# Properties predicted by machine learning for known or invented materials

HfPdGa2 (space group Pnma) was studied in ML-r2SCAN, where its predicted band gap equals 0.0 eV.
tetragonal La2ScBe3Ba4 (space group P-4m2) was studied in ML-r2SCAN, where its predicted band gap equals 0.0 eV.